Task: estimate the ML-HSE06 result for tetragonal Mg[La(OH)4]Cl (space group P4/n).
Answer: refractive index 1.7